Output of a DFT surrogate (not calculations).

When Ag6 Nb2 O3 Ti1 (No. 71) is calculated with ML-r²SCAN, the K0 is 139 GPa.
We ran ML-r²SCAN+rVV10 with HSE06 band edges on a CoAl(110)/bismite-type Bi2O3(−101) stack and found that its n-type Schottky barrier height is 1.4 eV.